Estimates, from a fitted model

For each compound: ML-estimated fusion temperature [K]; ML-estimated atomic volume [Å³]; ML-estimated Debye temperature θ_D [kelvin]
LiCd = 794 18.34 226
As$_2$Se$_5$ (arsenic pentaselenide) = 512 27.0 159
K3PrBr6 = 914 36.3 145
Ba5Sb8 = 1312 36.4 183
In$_3$S$_8$ = 933 23.2 220
Te$_{0.79}$Se$_{0.21}$ = 660 31.7 151
InCu$_8$ (#139) = 1260 12.81 314
Cs$_{1.53}$Rb$_{0.47}$ = 318 106.6 43.4